ML estimates for possibly hypothetical materials:

At the ML-r2SCAN+rVV10 level, the hexagonal Al5C3N(0001)/tetragonal Ag4SiO4(110) interface (remark: this method failed a lab check) shows a work of separation of 1.40 J/m^2.